Estimated by a model fitted to DFT

[estimated r²SCAN+rVV10] film of ScS(100) [Fm-3m] on SrWO4(001) [I41/a] (remark: this method failed a lab check: work of separation): ideal work of separation (W_sep) = 1.2 J/m²
[estimated r²SCAN+rVV10] Fd-3m SrPd2(100) on Fm-3m TiC(100): ideal work of separation (W_sep) = 2 J/m²
[estimated r²SCAN+rVV10] film of YTaO4(010) [P2/c] on Li3N(10-10) [P6/mmm]: ideal work of separation (W_sep) = 1.3 J/m²
[estimated r²SCAN+rVV10] film of PbZrO3(001) [Pbam] on PtAs2(100) [Pa-3]: ideal work of separation (W_sep) = 1 J/m²
[estimated r²SCAN+rVV10] film of ThN(110) [Fm-3m] on Yb3Si5(10-11) [P-62m]: ideal work of separation (W_sep) = 1.8 J/m²
[estimated r²SCAN+rVV10] film of Ag(100) [Fm-3m] on Ca3PN(100) [Pm-3m] (remark: this method failed a lab check: work of separation): ideal work of separation (W_sep) = 1.1 J/m²
[estimated r²SCAN+rVV10] film of RuB2(110) [Pmmn] on Mo(110) [Im-3m]: ideal work of separation (W_sep) = 5.2 J/m²
[estimated r²SCAN+rVV10] film of Ni3P(110) [I-4] on BaTiO3(100) [P4mm] (remark: this method failed a lab check: work of separation): ideal work of separation (W_sep) = 1.3 J/m²
[estimated r²SCAN+rVV10] film of MgBe2N2(10-11) [P-3m1] on AlP(100) [F-43m]: ideal work of separation (W_sep) = 1.1 J/m²
[estimated r²SCAN+rVV10] film of LaGa2(10-12) [P6/mmm] on Al(100) [Fm-3m]: ideal work of separation (W_sep) = 1.8 J/m²
[estimated r²SCAN+rVV10] Al3Sc(111) on Li-ended LiAlO2(101) (γ-LiAlO2 structure) (remark: this method failed a lab check: a work of adhesion's change between two substrates): separation work = 0.9 J/m²
[estimated r²SCAN+rVV10] film of Ag2GeO3(011) [P212121] on KHgF3(110) [Pm-3m]: ideal work of separation (W_sep) = 1 J/m²
[estimated r²SCAN+rVV10] film of Fe3O4(100) [Fd-3m] on MoN(10-10) [P63mc]: ideal work of separation (W_sep) = 2.6 J/m²
[estimated r²SCAN+rVV10] film of Gd2BiO2(101) [I4/mmm] on TiAl3(001) [I4/mmm]: ideal work of separation (W_sep) = 1.8 J/m²
[estimated r²SCAN+rVV10] Cd(0001) on NbC(110) (rock salt structure) (remark: this method has passed no lab check, and failed one on pairs that react): separation work = 2.1 J/m²
[estimated r²SCAN+rVV10] I4/mcm Cr5B3(112) on P42/mnm RuO2(110): ideal work of separation (W_sep) = 4.3 J/m²
[estimated r²SCAN+rVV10] film of TiC(100) [Fm-3m] on Mo3Ge(100) [Pm-3n]: ideal work of separation (W_sep) = 3.1 J/m²
[estimated r²SCAN+rVV10] film of Pd13Te3(111) [Fd-3m] on Nb(111) [Im-3m]: ideal work of separation (W_sep) = 5 J/m²
[estimated r²SCAN+rVV10] film of TbTe(100) [Fm-3m] on SrPd2(100) [Fd-3m]: ideal work of separation (W_sep) = 1.6 J/m²
[estimated r²SCAN+rVV10] film of MoSi2(001) [I4/mmm] on KPrO2(0001) [R-3m] (remark: this method failed a lab check: work of separation): ideal work of separation (W_sep) = 0.4 J/m²
[estimated r²SCAN+rVV10] film of Pb(111) [Fm-3m] on CsBr(110) [Pm-3m] (remark: this method failed a lab check: work of separation): ideal work of separation (W_sep) = 0.3 J/m²
[estimated r²SCAN+rVV10] film of Ti8C5(01-15) [R-3m] on NiAs(10-11) [P63/mmc]: ideal work of separation (W_sep) = 3.7 J/m²
[estimated r²SCAN+rVV10] film of Sr(10-10) [P63/mmc] on YB4(100) [P4/mbm]: ideal work of separation (W_sep) = 2.3 J/m²
[estimated r²SCAN+rVV10] P63/mmc Ti2GaN(0001) on P63/mmc Co(0001): ideal work of separation (W_sep) = 5.3 J/m²
[estimated r²SCAN+rVV10] Pnma Pt3Ge2(100) on P63/mmc NiAs(10-10): ideal work of separation (W_sep) = 2.2 J/m²
[estimated r²SCAN+rVV10] film of Nb(100) [Im-3m] on SrNb4O6(001) [P4/mmm]: ideal work of separation (W_sep) = 2.3 J/m²
[estimated r²SCAN+rVV10] I-42d MgGeP2(110) on F-43m AlP(110): ideal work of separation (W_sep) = 2 J/m²
[estimated r²SCAN+rVV10] film of MgGeN2(010) [Pna21] on ZnGeN2(010) [Pna21]: ideal work of separation (W_sep) = 4.3 J/m²
[estimated r²SCAN+rVV10] Pm-3m TiRu(100) on P63/mmc BaAgP(0001) (remark: this method failed a lab check: work of separation): ideal work of separation (W_sep) = 1.1 J/m²
[estimated r²SCAN+rVV10] film of LaMg2(111) [Fd-3m] on TaN(10-10) [P-6m2]: ideal work of separation (W_sep) = 2.4 J/m²
[estimated r²SCAN+rVV10] Pt(111) on Si-ended RuSi(111) (caesium chloride structure) (remark: this method has passed no lab check, and failed one on pairs that react): separation work = 4.3 J/m²
[estimated r²SCAN+rVV10] F-43m BP(100) on Fm-3m Cs2SnCl6(100): ideal work of separation (W_sep) = 0.2 J/m²